Surrogate-model predictions (not first-principles results)

compound; functional; E_v(SnTe) - E_v(LiB3O5) [eV]
film of SnTe(111) on LiB3O5(100); ML-r2SCAN+rVV10 with HSE06 band edges; 5.8